Within ML-r2SCAN, the (131) face of Ho2HgPb3 in Cmmm is found to have a vacuum work function of 3.8 eV. Within ML-r2SCAN, NpOs3N4 in P2/c is found to have a predicted Eg of 0.0 eV. Within ML-r2SCAN, Y8Pt2Zn in C2/m is found to have a ħω_p of 1.9 eV. A dilute Al dopant in Ir in Fm-3m was studied in ML-r2SCAN, where its ΔH_sol (elemental solute reference) equals -1.7 eV. Within ML-r2SCAN, Al–Si–C glass (13 at.% Al, 75 at.% Si and 12 at.% C) (remark: a learned potential made the glass; the modulus is about 15% above a fully relaxed glass's) is found to have a Young modulus of 107 GPa. Within ML-r2SCAN+rVV10, the Te–Sn antisite pair in SnTe in Fm-3m (charge: 0) is found to have a formation energy of a close antisite pair of 1.8 eV. the CaTiO3/LaScO3 heterojunction on BiScO3(001) was studied in an ML model of a dielectric-dependent hybrid with spin–orbit coupling (remark: this method failed a lab check), where its hole barrier from the first layer into the second layer equals 0.3 eV. The (101) face of Ba2CuReN4 in P21/m was studied in an ML model of the study of adsorption in HSE06+D4 (starting from r2SCAN+rVV10's structures), where its O adsorption energy (HSE06+D4) equals 0.9 eV. Within ML-r2SCAN+rVV10, amorphous Si93H7 at 2.560 g/cm³ (remark: a learned potential made the glass) is found to have a Young modulus of 128 GPa. AuMg/amorphous HfO2 was studied in ML-r2SCAN (remark: a learned potential made the glass; this method failed a lab check), where its effective work function (EWF) equals 3.5 eV. Within ML-r2SCAN, La8MgGa3Pd7Ru3 in P6/mmm is found to have a ħω_p of 2.4 eV. Within ML-r2SCAN+rVV10, Zn3Se2S in Cc is found to have an electron effective mass m* of 0.15 m_0. Ti10V30FeAs20Ru3 in Amm2 was studied in ML-r2SCAN, where its shear modulus G equals 90 GPa. CaWSbO6 in C2/c was studied in ML-r2SCAN+U and HSE06, where its low-frequency dielectric constant equals 15. Within ML-r2SCAN, MnZnGa10Ru8 in P-4m2 is found to have a ħω_p of 3.4 eV. Ge–Si–Sb glass (6 at.% Ge, 75 at.% Si and 19 at.% Sb) was studied in ML-r2SCAN+rVV10 (remark: a learned potential made the glass), where its formation energy equals 0.2 eV atom⁻¹.